Surrogate-model predictions

gallium(III) nitride (GaN), (Nb_Ga–O_N) defect complex; surrogate hybrid DFT (HSE06); pairing energy (neutral pair from neutral constituents, isolated defects minus complex): 0.29 eV
diamond cubic Si [Fd-3m], F on Si's site next to Pd on Si's site; estimated hybrid DFT (HSE06); pairing energy (F_Si× + Pd_Si× ⇌ (F_Si–Pd_Si)×, isolated defects minus complex): 2.11 eV
baddeleyite-type hafnia, (Na_Hf–S_O) defect complex; estimated hybrid DFT (HSE06); pairing energy (Na_Hf′ + S_O•••• ⇌ (Na_Hf–S_O)•••, isolated defects minus complex): 4.76 eV